1. amorphous Si56Al44 oxide: ML-DFT-HSE06 (remark: a learned potential made the glass) predicted bandgap with tail states 5.78 eV
2. amorphous Ge34Sb6As5Se27Te28: ML-DFT-HSE06 (remark: a learned potential made the glass) predicted E_gap (excl. tail states) 1.51 eV
3. amorphous Ga–Sb–Se–S (7 at.% Ga, 11 at.% Sb, 70 at.% Se and 12 at.% S): ML-r²SCAN+D3 (remark: a learned potential made the glass) predicted E_gap (excl. tail states) 1.23 eV
4. amorphous Ge–As–Sb–S (14 at.% Ge, 7 at.% As, 12 at.% Sb and 67 at.% S): ML-r²SCAN+D3 (remark: a learned potential made the glass) predicted E_gap (excl. tail states) 2.21 eV
5. amorphous La43Si24Ta23Sc10 oxide: ML-DFT-HSE06 (remark: a learned potential made the glass) predicted bandgap with tail states 5.31 eV
6. amorphous Si80Sr20 oxide: ML-DFT-r2SCAN (remark: a learned potential made the glass) predicted bandgap with tail states 4.35 eV
7. amorphous Al41Y32Si27 oxynitride with 20% N: ML-DFT-r2SCAN (remark: a learned potential made the glass) predicted bandgap with tail states 3.55 eV
8. amorphous Si-Ta-O-N (cation ratio Si:Ta = 93:7, N/(N+O) = 0.25): ML-DFT-HSE06 (remark: a learned potential made the glass) predicted bandgap with tail states 3.75 eV
9. amorphous Mg0.64Al0.33Sc0.03Ox: ML-DFT-r2SCAN (remark: a learned potential made the glass) predicted bandgap with tail states 3.57 eV
10. amorphous Si-Mg-O-N (cation ratio Si:Mg = 98:2, N/(N+O) = 0.37): ML-DFT-HSE06 (remark: a learned potential made the glass) predicted bandgap with tail states 4.56 eV
11. amorphous Ga–Ta–Ge–Se–S (7 at.% Ga, 4 at.% Ta, 17 at.% Ge, 61 at.% Se and 11 at.% S): ML-DFT-HSE06 (remark: a learned potential made the glass) predicted E_gap (excl. tail states) 2.22 eV
12. amorphous As–S (54 at.% As and 46 at.% S): ML-r²SCAN+D3 (remark: a learned potential made the glass) predicted E_gap (excl. tail states) 1.84 eV
13. amorphous Ti49As39Sc12 oxide: ML-DFT-r2SCAN (remark: a learned potential made the glass) predicted bandgap with tail states 2.99 eV
14. amorphous As47Al34Sr19 oxide: ML-DFT-HSE06 (remark: a learned potential made the glass) predicted bandgap with tail states 4.85 eV
15. amorphous Ga–Sb–S (49 at.% Ga, 14 at.% Sb and 37 at.% S): ML-r²SCAN+D3 (remark: a learned potential made the glass) predicted E_gap (excl. tail states) 1.69 eV
16. amorphous Si-Ta-Sr-O-N (cation ratio Si:Ta:Sr = 58:35:7, N/(N+O) = 0.35): ML-DFT-HSE06 (remark: a learned potential made the glass) predicted bandgap with tail states 3.40 eV